Q: What does ML-r²SCAN+U and HSE06 give for Fe2Cr2O9 [#12]?
A: The static relative permittivity is 12.1.